In in Ni at 450 K by ML-r²SCAN => GB segregation free energy -0.74 eV
Ga2 H8 Pu1 in R-3m by ML-r²SCAN (remark: without LO-TO splitting) => highest phonon wavenumber at q = 0 (without LO–TO splitting) 1909 cm⁻¹
AlGaSb (Al content 31.25%)–HgZnSe (Hg content 50%) heterointerface (substrate: InP(110)) by ML-HSE06 with spin–orbit coupling (remark: this method failed a lab check) => valence band offset of Al0.3125Ga0.6875Sb with respect to Hg0.5Zn0.5Se 1.23 eV
monolayer MoSi2N4 on Cr(110) by ML-r2SCAN+rVV10 => unrelaxed separation energy per unit area 0.98 J/m²
non-crystalline Zr-Y-Hf-O (cation ratio Zr:Y:Hf = 54:29:17) by ML-r2SCAN+rVV10 (remark: a learned potential made the glass) => mass density 6.12 g/cm³
non-crystalline Zn-Ga-W-O (cation ratio Zn:Ga:W = 85:8:7) by ML-r2SCAN+rVV10 (remark: a learned potential made the glass) => formation energy E_f -1.68 eV per atom
Sc2Te3 in C2/c by ML-HSE => estimated electronic band gap 0.57 eV
Al1 Hf2 Si2(210) slab in P4/mbm by ML-r²SCAN => specific surface energy 1.44 J/m²
cesium aluminum hydride (CsAlH4) in Cmcm, (041) slab, from the bulk band edges by ML-r²SCAN => ionization potential 6.03 eV
cobalt (0001) in contact with 4H-structured silicon carbide (10−10) by ML-r2SCAN+rVV10 with HSE06 band edges => electron Schottky barrier 1.64 eV
Cr1 Hf1 O7 Ti1 in P2/c by ML-r²SCAN (remark: without LO-TO splitting) => highest phonon wavenumber at q = 0 (without LO–TO splitting) 993 cm⁻¹
ordered Cs2Mg0.5Cd0.5Te2 in P-3m1 by ML-HSE => estimated electronic band gap 2.54 eV
single-layer bismuth oxybromide contacted by nickel (100) by ML-r2SCAN+rVV10 with HSE06 band edges (remark: this method failed a lab check) => electron Schottky barrier -0.50 eV
Li8Ga4CuPd in P21 by ML-r²SCAN => estimated electronic band gap 0.00 eV
Cu2 Gd2 Sn1(100) slab in P4/mbm by ML-r²SCAN => workfunction 3.25 eV
MnSb2S4 in Pnma by ML-r2SCAN and PBEsol+U => εs 37.0
Ca1 Cl4 In2(041) slab in Pbam by ML-r²SCAN => ionization potential 5.66 eV
Ba5 Bi2 O10 in C2221 by ML-r²SCAN => hole effective mass 7.6 m_e
non-crystalline Si15.8Hf13.3Al6O60.4N4.5 by ML-r2SCAN+rVV10 (remark: a learned potential made the glass) => elastic modulus (E) 107 GPa
Cr2 O8 Sn1 in P-31c by ML-HSE => electronic dielectric constant 3.66
In11 Mn4 in P-1 by ML-r²SCAN (remark: without LO-TO splitting) => highest phonon wavenumber at q = 0 (without LO–TO splitting) 205 cm⁻¹
Ag5 Au3 Sr2(010) slab in Ibam by ML-r²SCAN => specific surface energy 0.75 J/m²
single-layer gallium telluride contacted by molybdenum disilicide (110) by ML-r2SCAN+rVV10 with HSE06 band edges (remark: this method failed a lab check) => electron Schottky barrier 0.49 eV
ScSn2/gallium nitride (10-10) metal-semiconductor junction by ML-r2SCAN with HSE06 band edges (remark: this method failed a lab check) => electron Schottky barrier 0.60 eV